Surrogate-model predictions

| formula | symmetry | case | method | result |
|---|---|---|---|---|
| germanium | - | P on the Ge sublattice and interstitial Li side by side | estimated HSE06 | binding energy (Fermi level at the valence band's top) -0.38 eV |
| bulk hexagonal BN | - | nearest-neighbor pair of interstitial Mn and a C atom occupying a N site | surrogate HSE06 | binding energy when E_F lies at the conduction band's bottom 0.59 eV |
| 4H-SiC | - | nearest-neighbor pair of tin substituting for carbon and boron on the carbon site | ML-estimated HSE06 | complex binding energy for total charge +2 1.43 eV |
| monoclinic HfO2 | P21/c | Al on Hf's site next to Fe on Hf's site | ML-HSE06 | binding energy (positive if they attract) (Al_Hf(0) + Fe_Hf(0) → Al_Hf–Fe_Hf(0)) 0.67 eV |
| zinc-blende ZnSe | - | Li at an interstitial site with W substituting for Zn as its nearest neighbour | ML-estimated HSE06 | fixed-charge binding energy (q = +1) 0.21 eV |
| α-Al2O3 | - | Ta on the Al site next to an extra, interstitial Co atom | estimated HSE06 | reaction energy gain for Ta_Al(-2) + Co_i(-1) → Ta_Al–Co_i(-3) 1.62 eV |
| crystalline InGaZnO4, with Ga and Zn ordered in rows | - | B_In-N_O complex | ML-estimated HSE06 | binding energy (positive if they attract) (B_In(0) + N_O(-1) → B_In–N_O(-1)) 0.26 eV |
| zircon (ZrSiO4) | - | nearest-neighbour pair of Nb occupying one Zr site and C at a site normally held by Zr | estimated HSE06 | neutral complex dissociation energy 0.33 eV |
| alpha-quartz SiO2 | P3221 | complex of tellurium in place of one oxygen atom and interstitial copper | ML-estimated HSE06 | binding energy for Te_O(0) + Cu_i(-1) → Te_O–Cu_i(-1) 1.21 eV |
| monoclinic ZrO2 | - | In_Zr-Sc_Zr pair | surrogate HSE06 | energy released by the reaction In_Zr(-1) + Sc_Zr(-1) → In_Zr–Sc_Zr(-2) -0.14 eV |
| silicon | - | Na at an interstitial site directly beside the O interstitial | ML-HSE06 | binding energy, neutral complex from neutral partners 0.35 eV |
| alpha-GaN | - | extra, interstitial O atom beside Y in place of one Ga atom | surrogate HSE06 | complex binding energy, Y_Ga(0) + O_i(0) → Y_Ga–O_i(0) 0.54 eV |
| zinc-blende GaAs | - | Al on Ga's site next to Be on Ga's site | ML-estimated HSE06 | binding energy (positive if they attract) (Fermi level at mid-gap) -0.02 eV |
| ZB InP | - | substitutional Mg on the In sublattice next to a Li_i interstitial | ML-predicted HSE06 | binding energy of the pair in charge state 0 0.38 eV |
| tetragonal SrTiO3 | I4/mcm | nearest-neighbour pair of Ge substituting for Ti and the O vacancy | ML-predicted HSE06 | defect-pair binding energy for Ge_Ti(0) + v_O(+2) → Ge_Ti–v_O(+2) 0.07 eV |
| zinc-blende GaP | - | nearest-neighbor pair of a Sn_Ga substitution and substitutional Na on the Ga sublattice | estimated HSE06 | energy lowering upon pairing, Na_Ga(-1) + Sn_Ga(+1) → Na_Ga–Sn_Ga(0) 0.46 eV |
| β-Si3N4 | - | Sr-on-Si substitution directly beside substitutional Se on the N site | surrogate HSE06 | energy released by the reaction Se_N(+1) + Sr_Si(-1) → Se_N–Sr_Si(0) 1.42 eV |
| zinc-blende ZnTe | - | O at an interstitial site with Sn at a site normally held by Zn as its nearest neighbour | surrogate HSE06 | binding energy with pair and constituents neutral 0.2 eV |
| wurtzite ZnO | - | Sn occupying one Zn site immediately neighbouring the Ti_Zn substitutional defect | estimated HSE06 | binding energy evaluated at the conduction band's bottom 0.16 eV |
| CuAu-type InGaAs2 | - | 1NN complex of the In monovacancy with Y occupying one Ga site, an ordered alloy | ML-predicted HSE06 | neutral binding energy 0.52 eV |
| zinc-blende SiGe | - | S atom occupying a Si site next to a F_i interstitial, an ordered alloy | surrogate HSE06 | binding energy associated with S_Si(+1) + F_i(-1) → S_Si–F_i(0) 0.63 eV |
| tetragonal SnO | - | Nb on the Sn sublattice in the first coordination shell of a single Ti atom replacing Sn | ML-HSE06 | binding energy (positive if they attract) (Nb_Sn(+1) + Ti_Sn(0) → Nb_Sn–Ti_Sn(+1)) -0.01 eV |
| quartz-type GeO2 | - | W_Ge-Na_i complex | ML-HSE06 | charge-conserving binding energy for W_Ge(+2) + Na_i(+1) → W_Ge–Na_i(+3) -1.11 eV |
| anatase TiO2 | - | B_Ti-N_O pair | estimated HSE06 | Fermi-level-dependent binding energy at the conduction band's bottom 0.19 eV |
| rhombohedral LaAlO3 | - | Zn_Al-Li_i pair | ML-estimated HSE06 | association energy for Zn_Al(-1) + Li_i(+1) → Zn_Al–Li_i(0) 0.38 eV |
| diamond | - | Sn on C's site next to interstitial Ni | ML-estimated HSE06 | binding energy (positive if they attract) (Sn_C(0) + Ni_i(+1) → Sn_C–Ni_i(+1)) 0.38 eV |
| CaF2 | Fm-3m | interstitial manganese beside a fluorine interstitial | ML-HSE06 | binding energy (positive if they attract) (F_i(-1) + Mn_i(0) → F_i–Mn_i(-1)) 0.18 eV |
| Hf0.5Zr0.5O2 in hafnia's polar orthorhombic form, with Hf and Zr in alternate (001) planes | - | first-neighbour pair formed by As occupying one Hf site and one P atom in place of a host O atom | ML-predicted HSE06 | binding energy (positive if they attract) (As_Hf(+1) + P_O(+1) → As_Hf–P_O(+2)) 1.69 eV |
| bulk 2H-WSe2 | - | S on the Se site beside Na replacing a W atom | ML-HSE06 | association energy for Na_W(0) + S_Se(0) → Na_W–S_Se(0) 0.58 eV |
| 2H-AlN | - | Ga_Al-W_Al complex | ML-HSE06 | binding energy (positive if they attract) (Ga_Al(0) + W_Al(0) → Ga_Al–W_Al(0)) -0.02 eV |